These calculated values have been blurred a little, so none is exact

[approximate r2SCAN] CdTe, Cl_Te–V_Te complex in the +1 charge state, zinc-blende (remark: The lowest form's or the saddle's largest moves, in the smaller cell and then in HSE06, add up to over 0.8 Å, so HSE06's value is less sure): long-range migration barrier (in all three dimensions) = 1.21 eV